Neural-network predictions for materials that may not exist (not first-principles results)

[ML-r²SCAN+rVV10] monoclinic RbTiO(NO₃)₃ in P2₁, no. 4: ε(0) = 6.29
[ML-DFT-r2SCAN] γ-LiAlO₂: ε(0) = 5.77
[ML-r²SCAN+U and HSE06] rhombohedral SrMoF₆ in R-3, no. 148: ε(0) = 5.56
[ML-DFT-HSE06] tetragonal Ag₂BeSiO₄ in I-4, no. 82: ε(0) = 9.6